Neural-network predictions for possibly hypothetical materials:

[ML-r2SCAN] LaLuMgIn in F-43m: resistivity at 300 K = 46.4 μΩ cm
[ML-r2SCAN] Ti₂VMo₂ in R-3m: bulk modulus = 171 GPa
[ML-r²SCAN+rVV10] bilayer of Ta₂NiS₆ (remark: this method failed a lab check): work of separation = 0.328 J/m²
[ML-HSE06] CoZr₃Se₆ in R-3: predicted band gap = 0.00 eV